Formula	Symmetry	Method	Remark	Result
amorphous Si0.86Sc0.09Y0.05O1.93	-	ML-DFT-HSE06	a learned potential made the glass	estimated bandgap energy with band tails included 6.03 eV
Ga5Pd2	R-3m, No. 166	ML-DFT-r2SCAN	-	shear modulus 25.6 GPa
AlAs/Al0.25Ga0.75As0.25P0.75, coherently strained to (001)-oriented GaAs	-	ML-HSE06+SOC	this method failed a lab check	conduction band offset (Al0.25Ga0.75As0.25P0.75 relative to AlAs) -0.01 eV
amorphous Sb0.41S0.36Se0.16Ge0.07	-	ML-r2SCAN+rVV10	a learned potential made the glass	E 21.2 GPa